Machine-learning estimates, not calculations

Pb(100) on top of AcOBr(001) / ML-estimated r2SCAN+rVV10 (remark: this method failed a lab check: work of separation) / work of separation 0.19 J/m²